Learned estimates of DFT results for known or invented materials (not calculations).

formula & method & remark & threshold voltage shift ΔV_th [V] \\
\hline
amorphous SiO2/HfO2 with an oxide layer of 75% Yb and 25% Th & ML-DFT-r2SCAN & a learned potential made the glass; this method failed a lab check; the HfO2 is largely crystalline & -0.271 \\
(Sn,Ga)O_x-inserted amorphous SiO₂/HfO₂ (inserted cations: 75% Sn, 25% Ga) & ML-DFT-r2SCAN & a learned potential made the glass; this method failed a lab check; the HfO2 is largely crystalline & 0.019 \\
(Sc,Yb)O_x-inserted amorphous SiO₂/HfO₂ (inserted cations: 75% Sc, 25% Yb) & ML-DFT-r2SCAN & a learned potential made the glass; this method failed a lab check; the HfO2 is largely crystalline & -0.136 \\
a-SiO₂/a-HfO₂ heterostructure with a ternary oxide interlayer of 50 cation% Ce and 50 cation% Lu at a cation sheet density of 10.9×10¹⁴ cm⁻² & ML-DFT-r2SCAN & a learned potential made the glass; this method failed a lab check; the HfO2 is largely crystalline & -0.368 \\